Estimated by a model fitted to DFT

* ZrTe5 (010) on Ti2GaN (10-10): estimated r²SCAN+rVV10 ideal work of separation (W_sep) 0.71 J m⁻²
* Nb2Se (001) on RuO2 (101): estimated r²SCAN+rVV10 ideal work of separation (W_sep) 2.13 J m⁻²
* ZnP2 (001) on AlP (110): estimated r²SCAN+rVV10 ideal work of separation (W_sep) 0.64 J m⁻²
* Ni (111) on RbH (100): estimated r²SCAN+rVV10 (remark: this method failed a lab check: work of separation) ideal work of separation (W_sep) 1.27 J m⁻²
* Y (0001)/Sc2Si2O7 (110) stack: estimated r²SCAN+rVV10 (remark: this method failed a lab check: a work of adhesion's change between two substrates) separation work 1.6 J m⁻²
* Pnma AlO2H(100) on P4/nmm BaHCl(001): estimated r²SCAN+rVV10 ideal work of separation (W_sep) 0.54 J m⁻²
* KYS2 (0001) on Ag2O3 (110): estimated r²SCAN+rVV10 ideal work of separation (W_sep) 0.9 J m⁻²
* NbAu2 (10-11) on NbSe2 (0001): estimated r²SCAN+rVV10 ideal work of separation (W_sep) 1.44 J m⁻²
* CaCd2P2 (10-11) on Se (10-10): estimated r²SCAN+rVV10 ideal work of separation (W_sep) 0.51 J m⁻²
* Ti2AlC (0001) on Cs (111): estimated r²SCAN+rVV10 ideal work of separation (W_sep) 0.75 J m⁻²
* P63/mmc Zr(0001) on Fm-3m RbF(100): estimated r²SCAN+rVV10 (remark: this method failed a lab check: work of separation) ideal work of separation (W_sep) 0.69 J m⁻²
* P4/mmm MnPd(001) on P213 PtAl(110): estimated r²SCAN+rVV10 ideal work of separation (W_sep) 3.4 J m⁻²